A fitted model's guesses for known or invented materials (not calculations):

[ML-r2SCAN+rVV10] Pb(111) on SrHfO3(001) (orthorhombic perovskite structure) (remark: this method failed a lab check): separation work = 0.59 J/m^2
[ML-r2SCAN+rVV10] Ag (001) in contact with Ta₃N₅ (110) (remark: this method failed a lab check): separation work = 1.07 J/m^2
[ML-r2SCAN+rVV10] Ir (111) in contact with NbB (010) (remark: this method failed a lab check): separation work = 5.44 J/m^2
[ML-r2SCAN+rVV10] Bi(0001) on VC(110) (rock salt structure) (remark: this method failed a lab check): separation work = 1.52 J/m^2
[ML-r2SCAN+rVV10] Sn(100) on GaPO4(01−12) (berlinite structure) (remark: this method failed a lab check): separation work = 0.50 J/m^2
[ML-r2SCAN+rVV10] Pd (001) in contact with Ta₂C (011̄2) (remark: this method failed a lab check): separation work = 4.65 J/m^2
[ML-r2SCAN+rVV10] W (110) in contact with RuO₂ (110) (remark: this method failed a lab check): separation work = 3.93 J/m^2
[ML-r2SCAN+rVV10] Ta (110) in contact with Hf-terminated SrHfO₃ (010) (remark: this method failed a lab check): separation work = 1.93 J/m^2
[ML-r2SCAN+rVV10] Na (110) in contact with HfC (001) (remark: this method failed a lab check): separation work = 0.93 J/m^2
[ML-r2SCAN+rVV10] CuPd (110) in contact with HfC (110) (remark: this method failed a lab check): separation work = 4.01 J/m^2
[ML-r2SCAN+rVV10] Au(001) on Ti5Si3(10−10) (Mn5Si3 structure) (remark: this method failed a lab check): separation work = 3.34 J/m^2
[ML-r2SCAN+rVV10] Ga (010) in contact with Ta₂C (011̄1) (remark: this method failed a lab check): separation work = 2.70 J/m^2
[ML-r2SCAN+rVV10] Bi (0001) in contact with PtSi (210) (remark: this method failed a lab check): separation work = 0.98 J/m^2
[ML-r2SCAN+rVV10] Cu (111) in contact with TiB (101) (remark: this method failed a lab check): separation work = 3.45 J/m^2
[ML-r2SCAN+rVV10] Ni (111) in contact with C-terminated MoC (0001) (remark: this method failed a lab check): separation work = 5.95 J/m^2
[ML-r2SCAN+rVV10] Hf (0001) in contact with MgWO₄ (010) (remark: this method failed a lab check): separation work = 2.06 J/m^2